Learned estimates of DFT results for materials that may not exist (not simulated directly).

Calculations on a-Bi–Zn–As–Se (26 at.% Bi, 23 at.% Zn, 33 at.% As and 18 at.% Se) with ML-r2SCAN+rVV10 (remark: a learned potential made the glass) yield a Young's modulus of 36.4 GPa.
With ML-r²SCAN, we obtain for Co–Nb–B metallic glass (89 at.% Co, 3 at.% Nb and 8 at.% B) (remark: a learned potential made the glass; the modulus is about 15% above a fully relaxed glass's) a Young's modulus of 161 GPa.
With ML-r2SCAN+rVV10, we obtain for a-BGeTaZrOx (B:Ge:Ta:Zr = 81:8:6:5) (remark: a learned potential made the glass) a Young's modulus of 36.9 GPa.
Calculations on amorphous Si61La30Zn9 oxide with ML-r2SCAN+rVV10 (remark: a learned potential made the glass) yield a Young's modulus of 73 GPa.
Calculations on Fe–Ta–B metallic glass (69 at.% Fe, 15 at.% Ta and 16 at.% B) with ML-r²SCAN (remark: a learned potential made the glass; the modulus is about 15% above a fully relaxed glass's) yield a Young's modulus of 167 GPa.
With ML-r2SCAN+rVV10, we obtain for a-Si-B-Zr-Ta-O-N (cation ratio Si:B:Zr:Ta = 46:27:15:12, N/(N+O) = 0.42) (remark: a learned potential made the glass) a Young's modulus of 112 GPa.
Calculations on a-Si-Y-Al-O-N (cation ratio Si:Y:Al = 49:30:21, N/(N+O) = 0.25) with ML-r2SCAN+rVV10 (remark: a learned potential made the glass) yield a Young's modulus of 121 GPa.
With ML-r2SCAN+rVV10, we obtain for a-SiNaTiOx (Si:Na:Ti = 83:9:8) (remark: a learned potential made the glass) a Young's modulus of 61 GPa.
With ML-r2SCAN+rVV10, we obtain for a-HfKTiLaOx (Hf:K:Ti:La = 46:26:21:7) (remark: a learned potential made the glass) a Young's modulus of 84 GPa.
With ML-r2SCAN+rVV10, we obtain for a-SiTaGeOx (Si:Ta:Ge = 54:32:14) (remark: a learned potential made the glass) a Young's modulus of 67 GPa.
With ML-r2SCAN+rVV10, we obtain for amorphous B41C28Y23O8 at 2.613 g/cm³ (remark: a learned potential made the glass) a Young's modulus of 208 GPa.
Calculations on a-In-Si-O-N (cation ratio In:Si = 54:46, N/(N+O) = 0.6) with ML-r2SCAN+rVV10 (remark: a learned potential made the glass) yield a Young's modulus of 128 GPa.